| Formula | Symmetry | Case | Theory | Remark | Result |
|---|---|---|---|---|---|
| scandium bromide | P63/mmc | - | ML-r2SCAN+rVV10 | - | m_e* 2.0 m0 |
| Si14Mo3P30Rh7 | P2/c | - | ML-r2SCAN | - | predicted bandgap 0.0 eV |
| YPd2Al | P63/mmc | - | ML-r2SCAN | - | formation enthalpy -0.9 eV per atom |
| CdTeSe2 | I-43m | - | ML-HSE06 | - | predicted bandgap 1.3 eV |
| a-Si0.67Al0.22Ti0.11ON0.59 | - | - | ML-r2SCAN | a learned potential made the glass | formation energy per atom -2.2 eV per atom |
| R-3m BaSiF6(10-10) on F-43m BAs(100) | - | - | ML-r2SCAN+rVV10 | this method failed a lab check | work of interfacial separation 0.2 J m-2 |
| monolayer SnSe2 on Td-WTe2 | - | - | ML-r2SCAN+rVV10 with HSE06 band edges | this method failed a lab check | E_c − E_F at the interface 0.2 eV |
| zirconium trisulfide | Cmcm | neutral sulfur vacancy (VS), S-rich | ML-r2SCAN+rVV10 | - | defect formation enthalpy ΔH_f 0.8 eV |